Output of a DFT surrogate for materials that may not exist (not first-principles results):

With ML-HSE, we obtain for SnZnAsP (Cc) a predicted direct gap Eg^dir of 1.20 eV.
With ML-r²SCAN, we obtain for RhAgZn2ScLa3 (R-3m) an elastic anisotropy (universal index) of 0.69.
With ML-r2SCAN+rVV10, we obtain for TaNb3GaFe3O8 (I-4m2) a resistivity × MFP along the best axis of 27.6 ×10⁻¹⁶ Ω m².
With ML-r²SCAN, we obtain for Sc4AuN3 (P63/mmc) an atomization energy per atom of 6.02 eV/atom.
With ML-r²SCAN, we obtain for Ta2Bi2SrSe9 (Cmc21) a conduction-band Fröhlich electron–phonon coupling constant of 1.49.
With ML-r²SCAN, we obtain for Ca3Se2O6Br2 (P42nm) a non-SOC r2SCAN band gap of 4.44 eV.
With ML-r2SCAN+U shifted to the HSE06 gap, we obtain for La6MgTeO12 (P-1) a birefringence at a wavelength of 589 nm of 0.055.
Calculations on Pt2Pd5Fe4Ga (P-31m) with ML-r²SCAN yield a solar absorptivity of the opaque material of 35.4 %.